# Properties predicted by machine learning for materials that may not exist

Task: estimate the ML-r²SCAN+rVV10 result for K (110) bonded to KBr (001) (rock salt structure) (remark: this method failed a lab check).
Answer: Wad (capped at 2γ_metal) 0.189 J/m²

Task: estimate the ML-r²SCAN+rVV10 result for Al (111) bonded to YAlO3 (100) (orthorhombic perovskite structure) (remark: this method failed a lab check).
Answer: Wad (capped at 2γ_metal) 1.21 J/m²

Task: estimate the ML-r²SCAN+rVV10 result for Zn (0001) bonded to TaN-terminated Ta2N (10−11) (ε-Fe2N structure) (remark: this method failed a lab check).
Answer: Wad (capped at 2γ_metal) 1.12 J/m²

Q: What does ML-r²SCAN+rVV10 give for Re (0001) bonded to Ti-terminated Ti2AlN (0001) (211 MAX structure) (remark: this method failed a lab check)?
A: The Wad (capped at 2γ_metal) is 5.7 J/m².

Q: What does ML-r²SCAN+rVV10 give for Al3Sc (111) bonded to TaN-terminated Ta2N (10−11) (ε-Fe2N structure) (remark: this method failed a lab check)?
A: The Wad (capped at 2γ_metal) is 2.50 J/m².

Q: What does ML-r²SCAN+rVV10 give for NiAl (110) bonded to Li2SiO3 (100) (lithium metasilicate structure) (remark: this method failed a lab check)?
A: The Wad (capped at 2γ_metal) is 0.495 J/m².

Task: estimate the ML-r²SCAN+rVV10 result for Sb (0001) bonded to TaB (111) (CrB structure) (remark: this method failed a lab check).
Answer: Wad (capped at 2γ_metal) 0.60 J/m²

Task: estimate the ML-r²SCAN+rVV10 result for Ru(0001) on MoSi2(001) (molybdenum disilicide structure) (remark: this method failed a lab check).
Answer: Wad (capped at 2γ_metal) 4.89 J/m²

Task: estimate the ML-r²SCAN+rVV10 result for Ta (110) bonded to BaWO4 (101) (scheelite structure) (remark: this method failed a lab check).
Answer: Wad (capped at 2γ_metal) 0.88 J/m²

Task: estimate the ML-r²SCAN+rVV10 result for Ni (001) bonded to TiSi-terminated Ti5Si3 (10−11) (Mn5Si3 structure) (remark: this method failed a lab check).
Answer: Wad (capped at 2γ_metal) 4.43 J/m²

Q: What does ML-r²SCAN+rVV10 give for RuAl (110) bonded to Co-terminated CoSi (111) (FeSi structure) (remark: this method failed a lab check)?
A: The Wad (capped at 2γ_metal) is 3.82 J/m².

Task: estimate the ML-r²SCAN+rVV10 result for Ga(010) on Sc2O3(110) (bixbyite structure) (remark: this method failed a lab check).
Answer: Wad (capped at 2γ_metal) 0.86 J/m²

Task: estimate the ML-r²SCAN+rVV10 result for Na(110) on Sr-ended SrMoO3(001) (cubic perovskite structure) (remark: this method failed a lab check).
Answer: Wad (capped at 2γ_metal) 0.51 J/m²

Q: What does ML-r²SCAN+rVV10 give for CoAl (110) bonded to NiGe (210) (MnP structure) (remark: this method failed a lab check)?
A: The Wad (capped at 2γ_metal) is 2.77 J/m².

Task: estimate the ML-r²SCAN+rVV10 result for Pb (001) bonded to B-terminated W2B (001) (CuAl2 structure) (remark: this method failed a lab check).
Answer: Wad (capped at 2γ_metal) 0.94 J/m²

Q: What does ML-r²SCAN+rVV10 give for Pt (111) bonded to YSi (111) (CrB structure) (remark: this method failed a lab check)?
A: The Wad (capped at 2γ_metal) is 4.04 J/m².

Task: estimate the ML-r²SCAN+rVV10 result for Zr (0001) bonded to TiAl-terminated Ti3AlC (001) (antiperovskite structure) (remark: this method failed a lab check).
Answer: Wad (capped at 2γ_metal) 3.24 J/m²

Task: estimate the ML-r²SCAN+rVV10 result for TiN (001) bonded to SnO2 (100) (rutile structure) (remark: this method failed a lab check).
Answer: Wad (capped at 2γ_metal) 1.81 J/m²

Task: estimate the ML-r²SCAN+rVV10 result for Pd (001) bonded to Sr-terminated SrHfO3 (010) (orthorhombic perovskite structure) (remark: this method failed a lab check).
Answer: Wad (capped at 2γ_metal) 1.27 J/m²

Task: estimate the ML-r²SCAN+rVV10 result for Tl (0001) bonded to Y-terminated YB2 (11−21) (aluminium diboride structure) (remark: this method failed a lab check).
Answer: Wad (capped at 2γ_metal) 0.93 J/m²

Q: What does ML-r²SCAN+rVV10 give for Ir(001) on BaO(001) (rock salt structure) (remark: this method failed a lab check)?
A: The Wad (capped at 2γ_metal) is 1.42 J/m².

Q: What does ML-r²SCAN+rVV10 give for Sn (100) bonded to LaOBr (001) (matlockite structure) (remark: this method failed a lab check)?
A: The Wad (capped at 2γ_metal) is 0.252 J/m².

Q: What does ML-r²SCAN+rVV10 give for Sn (100) bonded to Mo-terminated Mo2B (001) (CuAl2 structure) (remark: this method failed a lab check)?
A: The Wad (capped at 2γ_metal) is 1.20 J/m².

Q: What does ML-r²SCAN+rVV10 give for Pb(111) on LaInO3(100) (orthorhombic perovskite structure) (remark: this method failed a lab check)?
A: The Wad (capped at 2γ_metal) is 0.71 J/m².